Estimated by a model fitted to DFT

[ML-predicted r²SCAN+rVV10] GaAs(110) with a ScS(100) overlayer (remark: this method failed a lab check: work of separation): work of separation (WoS) = 0.71 J m⁻²
[ML-predicted r²SCAN+rVV10] P63/mmc NiAs(10-10) on Fd-3m Bi2Ru2O7(110): work of separation (WoS) = 1.51 J m⁻²
[ML-predicted r²SCAN+rVV10] R-3m HgIn(01-12) on P41212 TeO2(100) (remark: this method failed a lab check: work of separation): work of separation (WoS) = 0.79 J m⁻²
[ML-predicted r²SCAN+rVV10] hexagonal CdS(11-20) with a TiRe(100) overlayer (remark: this method failed a lab check: work of separation): work of separation (WoS) = 2.31 J m⁻²
[ML-predicted r²SCAN+rVV10] monoclinic MoO2(010) with a RuAl(100) overlayer: work of separation (WoS) = 2.66 J m⁻²
[ML-predicted r²SCAN+rVV10] Zr(10-11) with a Nb5Ge3(110) overlayer: work of separation (WoS) = 3.72 J m⁻²
[ML-predicted r²SCAN+rVV10] R3m BaTiO3(11-20) on P3121 BaZnO2(01-12): work of separation (WoS) = 1.89 J m⁻²
[ML-predicted r²SCAN+rVV10] BaSrTi2O6(110) [perovskite (100)] with a fcc Co(100) overlayer (remark: this method failed a lab check: work of separation): work of separation (WoS) = 2.06 J m⁻²
[ML-predicted r²SCAN+rVV10] HgIn(01-12) with a FeNi3(110) overlayer: work of separation (WoS) = 2.84 J m⁻²
[ML-predicted r²SCAN+rVV10] Mo(110)/NiSi2(110) (fluorite structure) stack (remark: this method has passed no lab check, and failed one on pairs that react): interfacial cleavage energy = 4.35 J m⁻²
[ML-predicted r²SCAN+rVV10] Tl(10-10) with a Hf3Te2(001) overlayer: work of separation (WoS) = 0.51 J m⁻²
[ML-predicted r²SCAN+rVV10] ZnTe(110) with a LaS(100) overlayer (remark: this method failed a lab check: work of separation): work of separation (WoS) = 0.83 J m⁻²
[ML-predicted r²SCAN+rVV10] Li2S(111) with a K2Se(111) overlayer: work of separation (WoS) = 0.31 J m⁻²
[ML-predicted r²SCAN+rVV10] Pm-3m ScRh3(111) on P63/mmc MoTe2(0001) (remark: this method failed a lab check: work of separation): work of separation (WoS) = 1.59 J m⁻²
[ML-predicted r²SCAN+rVV10] V8N(100) with a Ti2C(110) overlayer: work of separation (WoS) = 5.76 J m⁻²
[ML-predicted r²SCAN+rVV10] Tb2O2Te(101) with a Cs2S3(110) overlayer: work of separation (WoS) = 0.53 J m⁻²
[ML-predicted r²SCAN+rVV10] ZnTiO3(0001) with an Al(100) overlayer (remark: this method failed a lab check: work of separation): work of separation (WoS) = 1.14 J m⁻²
[ML-predicted r²SCAN+rVV10] Sm2O2S(01-11) with a TiB(001) overlayer (remark: this method failed a lab check: work of separation): work of separation (WoS) = 2.13 J m⁻²
[ML-predicted r²SCAN+rVV10] Fm-3m Au(111) on I41/amd Mo2N(100): work of separation (WoS) = 2.72 J m⁻²
[ML-predicted r²SCAN+rVV10] Bi2O2Se(112) with a BaH2(001) overlayer: work of separation (WoS) = 0.92 J m⁻²
[ML-predicted r²SCAN+rVV10] I4/mmm Li2CN2(101) on R-3m RbSmO2(0001): work of separation (WoS) = 0.14 J m⁻²
[ML-predicted r²SCAN+rVV10] cubic GeTe(111) with a Bi2Se3O10(100) overlayer: work of separation (WoS) = 0.39 J m⁻²
[ML-predicted r²SCAN+rVV10] P4/mcc TaTe4(100) on C2/m Ta2Te3(20-1): work of separation (WoS) = 0.28 J m⁻²
[ML-predicted r²SCAN+rVV10] InBi(102) with a β-W(110) overlayer: work of separation (WoS) = 2.7 J m⁻²